{"formula": "indium metal", "sg": "I4/mmm, No. 139", "case": "isolated Pb solute atom", "xc": "ML-DFT (r2SCAN)", "ΔH_sol (elemental solute reference) [eV]": 0.3}
{"formula": "Ni14CuGa", "sg": "Amm2", "xc": "ML-DFT (r2SCAN)", "ħω_p [eV]": 4.9}
{"formula": "SrCdCl4", "sg": "P2/c", "xc": "ML-r2SCAN+rVV10", "predicted bandgap [eV]": 4.4}
{"formula": "a-Hf18.1Nb13.1O68.8", "xc": "ML-r2SCAN with HSE06's shift", "remark": "a learned potential made the glass; this method failed a lab check", "predicted Tauc gap [eV]": 4.3}
{"formula": "Cs2NbVO6", "sg": "Fm-3m", "xc": "ML-hybrid DFT (HSE06)", "predicted bandgap [eV]": 2.5}
{"formula": "AgNbO3–Ba0.5Sr0.5TiO3 heterointerface grown on SrTiO3(001)", "xc": "an ML model of a dielectric-dependent hybrid + spin-orbit coupling", "remark": "this method failed a lab check", "valence-band offset (AgNbO3 minus Ba0.5Sr0.5TiO3) [eV]": 0.6}
{"formula": "Bi2InAg", "sg": "P4/mmm, No. 123", "xc": "ML-r2SCAN+rVV10", "shear modulus μ [GPa]": 10}
{"formula": "a-Sr14.7Ta10.5Al7.2Si5.3O62.3", "xc": "ML-DFT (r2SCAN)", "remark": "a learned potential made the glass", "predicted band gap including tail states [eV]": 4.1}